formula & symmetry & functional & average electron effective mass [mₑ] \\
\hline
Pb6SnNb4O18 & R-3m & ML-r²SCAN & 0.9 \\
Se$_{34}$H$_{28}$CaCl$_{2}$O$_{8}$P$_{2}$ & C2, #5 & ML-r2SCAN+rVV10 & 1.8 \\
La$_{3}$YS$_{6}$ & R-3, #148 & ML-r2SCAN+rVV10 & 2.4 \\
ordered Ba$_{1.75}$Sr$_{0.25}$HfVO$_{6}$ & C2/m, #12 & ML-r²SCAN & 1.4 \\
Ba$_{2}$YAg$_{5}$Se$_{6}$ & C2/m, #12 & ML-r2SCAN+rVV10 & 0.5 \\
RbBrF2 & R-3m & ML-r²SCAN & 1.1 \\
Y$_{3}$ScO$_{6}$ & Ia-3, #206 & ML-r²SCAN & 0.7 \\
C6H2ClLi2N9 & P1 & ML-r2SCAN+rVV10 & 5 \\
Mg$_{2}$CdAs$_{2}$ & Pmma, #51 & ML-r²SCAN & 0.15 \\
YZnScSe4 & Imma & ML-r2SCAN+rVV10 & 0.24 \\
Y3Np2BiO12 & R3m & ML-r²SCAN & 9 \\
V$_{2}$CdSnS$_{4}$ & Pnn2, #34 & ML-r²SCAN & 2.1 \\
MgCd3Sn2Ge2P8 & P-1 & ML-r²SCAN & 0.14 \\
ordered Cd$_{0.5}$Zn$_{0.5}$As$_{0.5}$P$_{0.5}$ & I-4, #82 & ML-r²SCAN & 0.15 \\
Mo2Fe2O7 & C2/m & ML-r2SCAN+U & 4 \\
Cs9Nb2Sn2AsP4O24 & P312 & ML-r2SCAN+U & 4 \\